Estimated by a model fitted to DFT

Within ML-estimated r2SCAN+rVV10, an actinium(111) (Fm-3m)/Co2MnAl(111) (Fm-3m) junction is found to have a work of separation of 3.39 J/m².
a CaPdF6(01-12) (R-3)/germanium dioxide (10-10) (P3_121) junction was studied in ML-estimated r2SCAN+rVV10, where its work of separation equals 1.59 J/m².
Within ML-estimated r2SCAN+rVV10, a Nb5Ge3(101) (I4/mcm)/strontium carbonate (001) (Pnma) junction (remark: this method failed a lab check: work of separation) is found to have a work of separation of 1.29 J/m².
Within ML-estimated r2SCAN+rVV10, an iron platinum (001) (P4/mmm)/YAg(100) (Pm-3m) junction is found to have a work of separation of 3.73 J/m².